ML-r2SCAN+rVV10 gives melt-quenched amorphous Y2O3-Al2O3-SiO2 (molar ratio 76.9:8.3:14.8) (remark: a learned potential made the glass) a formation energy E_f of -3.72 eV/atom.